ML-HSE06 gives the Al_Si defect in Cu2SiSe3 in Cc (remark: further charges may be stable) a (0/-) level relative to the valence band maximum of 0.06 eV.

ML-HSE06 predicts that the Sn_Bi defect in YBiSe3 in P21/m (remark: further charges may be stable) has a (0/-) level relative to the valence band maximum of 0.89 eV.

ML-HSE06 predicts that the N_S defect in CuInSiS4 in I-4 (remark: further charges may be stable) has a (0/-) level relative to the valence band maximum of 1.16 eV.

ML-HSE06 gives the Nb_Zr defect in Zr3Sn2Se8 in C2/m (remark: further charges may be stable) a (0/-) level relative to the valence band maximum of 0.76 eV.